Estimated by a model fitted to DFT

Q: What does ML-predicted HSE06 hybrid DFT give for I on O's site next to Ti on Hf's site in monoclinic HfO2 (P21/c) (remark: shallow levels aren't counted)?
A: The (-2/-1) charge transition level above the VBM is 5.45 eV.

Q: What does ML-HSE06 hybrid DFT give for a W-for-Zr substitution next to a vanadium interstitial defect in baddeleyite (ZrO2) (remark: shallow levels aren't counted)?
A: The (-2/-1) charge transition level above the VBM is 4.91 eV.

Q: What does ML-estimated HSE06 hybrid DFT give for the Ca-N pair (Ca_Al–N_O) in theta-Al2O3 (remark: shallow levels aren't counted)?
A: The (0/+2) charge transition level above the VBM is 1.51 eV.